{"compound": "PHTeF2", "space_group": "#14", "method": "ML-r²SCAN + spin-orbit coupling", "conduction spin splitting coefficient α [eV Å]": 0.0000}
{"compound": "AgAuBr3 (silver gold bromide)", "space_group": "#12", "method": "ML-r²SCAN + spin-orbit coupling", "conduction spin splitting coefficient α [eV Å]": 0.0000}
{"compound": "NaCsO (sodium cesium oxide)", "space_group": "#62", "method": "ML-r²SCAN + spin-orbit coupling", "conduction spin splitting coefficient α [eV Å]": 0.0000}
{"compound": "AgRbS (silver rubidium sulfide)", "space_group": "#62", "method": "ML-r²SCAN + spin-orbit coupling", "conduction spin splitting coefficient α [eV Å]": 0.0000}